A fitted model's guesses for materials that may not exist (not first-principles results)

Ca2In3SbS5 (space group Cc, #9); ML-r2SCAN + spin-orbit coupling; k-linear spin-splitting coefficient of the valence band: 0.239 eV Å
RbSbO3 (space group R-3, #148); ML-r2SCAN + spin-orbit coupling; k-linear spin-splitting coefficient of the valence band: 0.000 eV Å
NaInSiO4 (space group Pnma, #62); ML-r2SCAN + spin-orbit coupling; k-linear spin-splitting coefficient of the valence band: 0.000 eV Å
RbMg4As3 (space group P4/mmm, #123); ML-r2SCAN + spin-orbit coupling; k-linear spin-splitting coefficient of the valence band: 0.000 eV Å
BaH2I4 (space group Fddd, #70); ML-r2SCAN + spin-orbit coupling; k-linear spin-splitting coefficient of the valence band: 0.000 eV Å
Na2InGaO4 (space group P-3m1, #164); ML-r2SCAN + spin-orbit coupling; k-linear spin-splitting coefficient of the valence band: 0.000 eV Å
C8H9ClO2 (space group Pnma); ML-r2SCAN + spin-orbit coupling; k-linear spin-splitting coefficient of the valence band: 0.000 eV Å
Na2BiPuSe4 (space group P2/m, #10); ML-r2SCAN + spin-orbit coupling; k-linear spin-splitting coefficient of the valence band: 0.000 eV Å
LiTlSnSe2 (space group C2/m, #12); ML-r2SCAN + spin-orbit coupling; k-linear spin-splitting coefficient of the valence band: 0.000 eV Å
RbRh2F7 (space group P21/c, #14); ML-r2SCAN + spin-orbit coupling; k-linear spin-splitting coefficient of the valence band: 0.000 eV Å
Rb6Sc2Tl2CI10 (space group Cmc21, #36); ML-r2SCAN + spin-orbit coupling; k-linear spin-splitting coefficient of the valence band: 0.129 eV Å
Cs2US4 (space group I4/mmm, #139); ML-r2SCAN + spin-orbit coupling; k-linear spin-splitting coefficient of the valence band: 0.000 eV Å
Sr2CuO2I (space group R-3m, #166); ML-r2SCAN + spin-orbit coupling; k-linear spin-splitting coefficient of the valence band: 0.000 eV Å
CsRbAu2ZrSe4 (space group R3m); ML-r2SCAN + spin-orbit coupling; k-linear spin-splitting coefficient of the valence band: 0.204 eV Å
Ra8Sc4O17 (space group P1); ML-r2SCAN + spin-orbit coupling; k-linear spin-splitting coefficient of the valence band: 0.105 eV Å
C5H6ClN3O2 (space group P-1, #2); ML-r2SCAN + spin-orbit coupling; k-linear spin-splitting coefficient of the valence band: 0.000 eV Å